Values estimated by a neural network for possibly hypothetical materials.

Ca8Ag2Ga in C2/m; ML-r2SCAN; predicted band gap 0.00 eV
BaSr2MgSi2O8 in P-3m1, Mo on Si's site; ML-r²SCAN with HSE06 band edges (remark: further charges may be stable); transition level above valence band (0/-1) 5.32 eV
ScNb3O6 in P-62m, (11-21) surface; ML-r2SCAN; ionization energy 3.78 eV
triclinic SiC₂H₄F₄ in P-1, H_C center; ML-r²SCAN with HSE06 band edges (remark: further charges may be stable); transition level above valence band (0/-1) 4.31 eV
VRh contact to GaN(0001); ML-r2SCAN; interface energy 0.41 J/m²
orthorhombic NaP in P2₁2₁2₁, (010) facet, from the bulk band edges; ML-r²SCAN+rVV10; ionization energy 2.77 eV
PtCoO₂ contact to ZnS(001); ML-r²SCAN with HSE06 band edges (remark: this method failed a lab check); electron barrier 2.14 eV
a-Zr₀.₃₉Ba₀.₃₇Hf₀.₂₄O₁.₃₁N₀.₂₁₃; ML-r²SCAN with HSE06's shift (remark: a learned potential made the glass; this method failed a lab check); predicted Tauc gap 3.93 eV
cubic CaRh₂O₄ in Fd-3m; ML-HSE06; electronic permittivity 5.12
Rh in Im-3m, dilute Co solute; ML-r2SCAN; heat of solution from its element 0.11 eV
amorphous 85HfO₂·15ZrO₂; ML-r²SCAN with HSE06's shift (remark: a learned potential made the glass; this method failed a lab check); predicted Tauc gap 5.34 eV
rhombohedral Bi₃EuO₆ in R-3, (11-20) facet; ML-r²SCAN+rVV10; ionization energy 4.56 eV
triclinic Ca₅Au₆Zn in P1, (121) facet; ML-r2SCAN; surface energy 0.69 J/m²
hexagonal Rb₂Al₆FeAsO₁₃ in P6₃mc, (10-10) facet; ML-r2SCAN; ionization energy 4.43 eV
Re(0001) deposited on GaN(10−10); ML-r²SCAN+rVV10 (remark: this method failed a lab check); work of separation 2.47 J/m²
trigonal Ce₂Hf₂Te₉ in P3; ML-r²SCAN+rVV10; predicted band gap 0.00 eV